formula; space group; method; result
Al2(HfN2)3; R-3c; ML-r2SCAN; optical dielectric constant 7.12
CsNaHfS3; #63; ML-HSE06; optical dielectric constant 4.26
SiSn4GeF16; #42; ML-HSE06; optical dielectric constant 2.61
Nb2GePbO8; #140; ML-HSE06; optical dielectric constant 5.15
CsAs4; #92; ML-r2SCAN; r2SCAN electronic dielectric constant 6.76
BaPb2BrF5; #4; ML-HSE06; optical dielectric constant 3.24
BaScIO6; P312; ML-HSE06; optical dielectric constant 3.15
La2Mg3CrN5; #2; ML-r2SCAN; optical dielectric constant 8.5
beta-BaMo2TeO9; -; ML-r2SCAN; optical dielectric constant 4.29
Bi3VO7; #2; ML-HSE06; optical dielectric constant 4.87
K2S2O7; #39; ML-r2SCAN; r2SCAN electronic dielectric constant 2.18
Mo2AuSe2O9; #15; ML-r²SCAN and r²SCAN+rVV10; optical dielectric constant 5.28
La4Si2PO8Cl; #4; ML-r2SCAN; r2SCAN electronic dielectric constant 4.39
LaNdF6; P42/n; ML-r²SCAN and r²SCAN+rVV10; optical dielectric constant 2.62
Ba7Ge(BO3)6; #148; ML-r2SCAN; optical dielectric constant 3.14
Sr24Mn2BeTe3S24; #166; ML-r2SCAN; r2SCAN electronic dielectric constant 4.56